According to ML-r²SCAN, PdAl<sub>6</sub>Sn<sub>2</sub> (space group P-62m) has an elastic constant C<sub>11</sub> of 104 GPa. According to ML-r²SCAN, MnSrPdO3 (space group Imm2) has an elastic constant C<sub>11</sub> of 223 GPa. At the ML-r²SCAN level, TaNbGe<sub>2</sub>Cu<sub>2</sub> (space group P4mm) shows an elastic constant C<sub>11</sub> of 266 GPa. According to ML-r²SCAN, Ce<sub>3</sub>HfO<sub>8</sub> (space group Pm-3m) has an elastic constant C<sub>11</sub> of 380 GPa. According to ML-r²SCAN, LaHfGa<sub>2</sub> (space group P4/mmm) has an elastic constant C<sub>11</sub> of 103 GPa. At the ML-r²SCAN level, Zr<sub>6</sub>VW (space group P3) shows an elastic constant C<sub>11</sub> of 157 GPa. At the ML-r²SCAN level, SrZn<sub>4</sub>P<sub>3</sub> (space group P4/mmm) shows an elastic constant C<sub>11</sub> of 131 GPa. According to ML-r²SCAN, PbNa<sub>2</sub>F<sub>8</sub> (space group I-4) has an elastic constant C<sub>11</sub> of 55 GPa. At the ML-r²SCAN level, calcium dioxide (CaO<sub>2</sub>) (space group Pnma) shows an elastic constant C<sub>11</sub> of 164 GPa. According to ML-r²SCAN, CeSi3P5 (space group P212121) has an elastic constant C<sub>11</sub> of 142 GPa. According to ML-r²SCAN, Zn2TiO4 (space group Pnma) has an elastic constant C<sub>11</sub> of 112 GPa. According to ML-r²SCAN, YbMgSi (space group I-42m) has an elastic constant C<sub>11</sub> of 112 GPa. At the ML-r2SCAN+rVV10 level, Rb<sub>2</sub>PrAuSe<sub>6</sub> (space group Fm-3m) shows an elastic constant C<sub>11</sub> of 75 GPa. According to ML-r2SCAN+U, Ca<sub>2</sub>TaTcO<sub>6</sub> (space group P2<sub>1</sub>/c) has an elastic constant C<sub>11</sub> of 279 GPa. At the ML-r²SCAN level, BaCaPdO3 (space group Cmm2) shows an elastic constant C<sub>11</sub> of 211 GPa. At the ML-r²SCAN level, Y<sub>2</sub>CrZnSb<sub>2</sub>O<sub>2</sub> (space group P-4m2) shows an elastic constant C<sub>11</sub> of 153 GPa. According to ML-r²SCAN, CaTaS<sub>3</sub> (space group Pnma) has an elastic constant C<sub>11</sub> of 121 GPa. At the ML-r2SCAN+rVV10 level, Cs3Ga2AlTe6 (space group I-4m2) shows an elastic constant C<sub>11</sub> of 37 GPa. At the ML-r²SCAN level, Ir<sub>2</sub>FeCa (space group I4/mmm) shows an elastic constant C<sub>11</sub> of 226 GPa. At the ML-r²SCAN level, La<sub>4</sub>Zn<sub>5</sub>Ga<sub>7</sub>Cu<sub>8</sub> (space group P4/mmm) shows an elastic constant C<sub>11</sub> of 161 GPa. At the ML-r²SCAN level, Ag<sub>2</sub>TaSbO<sub>6</sub> (space group R-3m) shows an elastic constant C<sub>11</sub> of 273 GPa. At the ML-r2SCAN+rVV10 level, CeP (space group Fm-3m) shows an elastic constant C<sub>11</sub> of 172 GPa. At the ML-r²SCAN level, Y<sub>2</sub>IrAl<sub>4</sub>In<sub>2</sub> (space group I4/mmm) shows an elastic constant C<sub>11</sub> of 165 GPa. According to ML-r²SCAN, CaTi<sub>2</sub>Ga<sub>4</sub> (space group Fm-3m) has an elastic constant C<sub>11</sub> of 129 GPa. According to ML-r²SCAN, Sb4Au3 (space group R-3m) has an elastic constant C<sub>11</sub> of 107 GPa. According to ML-r²SCAN, VBi5SeS2O7 (space group I4/mmm) has an elastic constant C<sub>11</sub> of 156 GPa. At the ML-r2SCAN+rVV10 level, AuCo2SeS3 (space group R-3m) shows an elastic constant C<sub>11</sub> of 156 GPa. According to ML-r²SCAN, MgGeF (space group R-3m) has an elastic constant C<sub>11</sub> of 136 GPa. At the ML-r²SCAN level, Ra3SmRhO6 (space group P1) shows an elastic constant C<sub>11</sub> of 165 GPa. At the ML-r2SCAN+rVV10 level, Na<sub>2</sub>ZnSiSe<sub>3</sub>S (space group Pc) shows an elastic constant C<sub>11</sub> of 51 GPa. According to ML-r²SCAN, Gd4Mn16CuMo7 (space group P-4) has an elastic constant C<sub>11</sub> of 171 GPa. According to ML-r²SCAN, Au<sub>5</sub>Ti (space group Pmma) has an elastic constant C<sub>11</sub> of 201 GPa.